Values estimated by a neural network for real and hypothetical materials:

Task: estimate the ML-r2SCAN+rVV10 result for Cu₃Au(111)/Hf-ended SrHfO₃(101) (remark: this method failed a lab check).
Answer: work of separation 1.21 J/m²

Task: estimate the ML-r2SCAN+rVV10 result for Pd(001)/ThO₂(110) (remark: this method failed a lab check).
Answer: work of separation 1.42 J/m²

Task: estimate the ML-r2SCAN+rVV10 result for RuAl(110)/MgSiN₂(010) (remark: this method failed a lab check).
Answer: work of separation 2.13 J/m²

Task: estimate the ML-r2SCAN+rVV10 result for In(101) on MoO3(100) (molybdite structure) (remark: this method failed a lab check).
Answer: work of separation 0.72 J/m²

Task: estimate the ML-r2SCAN+rVV10 result for TiN(001)/Mg-ended MgB₂(0001) (remark: this method failed a lab check).
Answer: work of separation 1.53 J/m²

Task: estimate the ML-r2SCAN+rVV10 result for TiAl(101)/NbN(001) (remark: this method failed a lab check).
Answer: work of separation 2.59 J/m²

Q: What does ML-r2SCAN+rVV10 give for Sc(0001)/LaAlO₃(101̄4) (remark: this method failed a lab check)?
A: The work of separation is 2.14 J/m².

Q: What does ML-r2SCAN+rVV10 give for Ga(010)/TiSi(210) (remark: this method failed a lab check)?
A: The work of separation is 2.08 J/m².

Task: estimate the ML-r2SCAN+rVV10 result for Sb(0001)/B-ended Ta₂B(001) (remark: this method failed a lab check).
Answer: work of separation 1.40 J/m²

Q: What does ML-r2SCAN+rVV10 give for Ru(0001)/TiSi-ended Ti₅Si₃(0001) (remark: this method failed a lab check)?
A: The work of separation is 4.69 J/m².

Task: estimate the ML-r2SCAN+rVV10 result for Al(001)/C54-type TiSi₂(010) (remark: this method failed a lab check).
Answer: work of separation 2.43 J/m²

Q: What does ML-r2SCAN+rVV10 give for Ir(111)/V₂O₅(001) (remark: this method failed a lab check)?
A: The work of separation is 0.81 J/m².

Q: What does ML-r2SCAN+rVV10 give for CuZn(110)/LaInO₃(001) (remark: this method failed a lab check)?
A: The work of separation is 1.35 J/m².

Task: estimate the ML-r2SCAN+rVV10 result for W(110)/MgSiN₂(010) (remark: this method failed a lab check).
Answer: work of separation 2.59 J/m²

Q: What does ML-r2SCAN+rVV10 give for Ni(001) on Al-ended Ti2AlC(0001) (211 MAX structure) (remark: this method failed a lab check)?
A: The work of separation is 4.58 J/m².

Task: estimate the ML-r2SCAN+rVV10 result for NiAl(110) on YAlO3(001) (orthorhombic perovskite structure) (remark: this method failed a lab check).
Answer: work of separation 1.48 J/m²

Q: What does ML-r2SCAN+rVV10 give for Ir(001)/TiC(110) (remark: this method failed a lab check)?
A: The work of separation is 5.66 J/m².

Task: estimate the ML-r2SCAN+rVV10 result for Ga(010)/Si₂N₂O(010) (remark: this method failed a lab check).
Answer: work of separation 1.66 J/m²

Q: What does ML-r2SCAN+rVV10 give for Ag(001)/OsO₂(110) (remark: this method failed a lab check)?
A: The work of separation is 1.53 J/m².

Q: What does ML-r2SCAN+rVV10 give for NiAl(110)/corundum-type Al₂O₃(0001) (remark: this method failed a lab check)?
A: The work of separation is 1.28 J/m².

Q: What does ML-r2SCAN+rVV10 give for Cu₃Au(111)/Ti-ended PbTiO₃(100) (remark: this method failed a lab check)?
A: The work of separation is 1.05 J/m².

Task: estimate the ML-r2SCAN+rVV10 result for Cr(110) on B-ended ZrB2(0001) (aluminium diboride structure) (remark: this method failed a lab check).
Answer: work of separation 5.83 J/m²

Task: estimate the ML-r2SCAN+rVV10 result for Al(001)/CaO(110) (remark: this method failed a lab check).
Answer: work of separation 1.70 J/m²

Task: estimate the ML-r2SCAN+rVV10 result for NiAl(110) on MoN-ended MoN(11−20) (δ-MoN structure) (remark: this method failed a lab check).
Answer: work of separation 3.05 J/m²